Estimates for ideal, clean interfaces

Calculations on a CuPd(110) coating on β-gallia-structured Ga$_{2}$O$_{3}$(100) with estimated r²SCAN+rVV10 (remark: this method failed a lab check: a work of adhesion's change between two substrates) yield a work of separation W$_{sep}$ of 0.97 J m⁻².
Calculations on a W(110) coating on LaInO$_{3}$(001) with estimated r²SCAN+rVV10 (remark: this method failed a lab check: a work of adhesion's change between two substrates) yield a work of separation W$_{sep}$ of 2.75 J m⁻².
With estimated r²SCAN+rVV10, we obtain for a P6$_{3}$/mmc AlTi$_{4}$N$_{3}$(0001)/R$\bar{3}$m CaGa$_{2}$As$_{2}$(10$\bar{1}$4) junction (remark: this method failed a lab check: work of separation) a work of separation W$_{sep}$ of 2.55 J m⁻².
With estimated r²SCAN+rVV10, we obtain for a Pm$\bar{3}$m Ni$_{3}$Ge(111)/Pm$\bar{3}$m TbZn(100) junction a work of separation W$_{sep}$ of 3.44 J m⁻².
With estimated r²SCAN+rVV10, we obtain for a P6$_{3}$/mmc Dy(10$\bar{1}$1)/Fm$\bar{3}$m ZrO$_{2}$(111) junction (remark: this method failed a lab check: work of separation) a work of separation W$_{sep}$ of 2.02 J m⁻².
With estimated r²SCAN+rVV10, we obtain for a Ni(001) coating on LiGaO$_{2}$(100) (remark: this method failed a lab check: a work of adhesion's change between two substrates) a work of separation W$_{sep}$ of 2.2 J m⁻².
With estimated r²SCAN+rVV10, we obtain for a P6$_{3}$/mmc Os(10$\bar{1}$0)/Pca2$_{1}$ CoAsS(010) junction (remark: this method failed a lab check: work of separation) a work of separation W$_{sep}$ of 2.63 J m⁻².
With estimated r²SCAN+rVV10, we obtain for a R$\bar{3}$m LiPb(01$\bar{1}$2)/P$\bar{3}$1c Ti$_{6}$O(0001) junction a work of separation W$_{sep}$ of 2.26 J m⁻².
Calculations on an I4/mcm CoSn$_{2}$(101)/P4/mmm BaNb$_{4}$O$_{6}$(001) junction with estimated r²SCAN+rVV10 yield a work of separation W$_{sep}$ of 0.96 J m⁻².
With estimated r²SCAN+rVV10, we obtain for an I4/mcm Co$_{2}$B(110)/I4$_{1}$/amd Mo$_{2}$N(001) junction a work of separation W$_{sep}$ of 3.92 J m⁻².
Calculations on a Fm$\bar{3}$m Ag(100)/Pmn2$_{1}$ AgCu$_{2}$PS$_{4}$(110) junction with estimated r²SCAN+rVV10 (remark: this method failed a lab check: work of separation) yield a work of separation W$_{sep}$ of 0.75 J m⁻².
Calculations on Fd-3m Ti2C(110) on P4/nmm LaOBr(001) with estimated r²SCAN+rVV10 (remark: this method failed a lab check: work of separation) yield a work of separation W$_{sep}$ of 0.69 J m⁻².